a hexagonal GaN (10-10)/tetragonal HgCdTe2 (100) [zincblende (110)] junction was studied in ML-r2SCAN+rVV10 (remark: this method failed a lab check), where its work of separation W_sep equals 0.75 J/m². Mo2Ni6Rh (space group No. 12) was studied in ML-r²SCAN, where its formation enthalpy equals -0.03 eV atom⁻¹. Within ML-HSE06+SOC, the Hg0.5625Cd0.4375Te/Cd0.75Mg0.25Te heterojunction grown on MgTe(001) (remark: this method failed a lab check) is found to have a conduction band offset of Cd0.75Mg0.25Te with respect to Hg0.5625Cd0.4375Te of 0.91 eV. Within ML-r²SCAN, the HfN/AlAs (001) contact is found to have an interface energy E_int of 1.01 J/m². Within an ML model of the study of a defect (r2SCAN, against HSE06's band edges), H at an interstitial site (H_i) in KEr2Cu3Se5 (space group No. 63) (remark: further charges may be stable) is found to have a defect formation enthalpy at mid-gap EF under the growth conditions most favourable to the defect of 1.84 eV. Al2RuO6 (space group P-31m) was studied in ML-HSE, where its predicted bandgap energy equals 0.00 eV. Within ML-r2SCAN with HSE06 band edges, substitutional Al on the Mg site (Al_Mg) in CaMgP2O7 (space group No. 2) (in the growth that favours it most) (remark: further charges may be stable) is found to have a formation energy with the Fermi level at midgap of 0.53 eV. BaCaCN2Cl2 (space group No. 12) was studied in ML-r2SCAN and HSE06, where its ε(0) equals 7.3. Within ML-r²SCAN, Co/Pd site exchange in Co3PdC (space group No. 221) (charge: 0) is found to have a formation energy of a pair of neighbouring anti-site defects of 0.99 eV. Cs5TaS4Br2 (space group No. 38) was studied in ML-HSE, where its predicted bandgap energy equals 3.92 eV. 1L-SnSe2 in contact with TaS2 was studied in ML-r2SCAN+rVV10, where its unrelaxed separation energy per unit area equals 0.25 J/m². Si on C's site in Be2C (space group Fm-3m) was studied in ML-r2SCAN with HSE06 band edges (remark: further charges may be stable), where its acceptor ionization energy (0/-) equals 2.19 eV. BiMg2SbO6 (space group No. 146) (at 300 K) was studied in ML-r²SCAN, where its isotopically pure lattice thermal conductivity equals 4.9 W/(m·K). the GaAs0.125Sb0.875/InAs0.9375Sb0.0625 heterojunction grown on InP(001) was studied in ML-HSE06+SOC (remark: this method failed a lab check), where its conduction band offset of InAs0.9375Sb0.0625 with respect to GaAs0.125Sb0.875 equals -0.93 eV. Within ML-r2SCAN+rVV10, Cu3WAsSe3 (space group No. 160) is found to have a predicted bandgap energy of 1.14 eV. Within ML-r²SCAN, the Zr2Rh3In (10-10) surface (space group No. 164) is found to have a γ_surf of 1.70 J/m².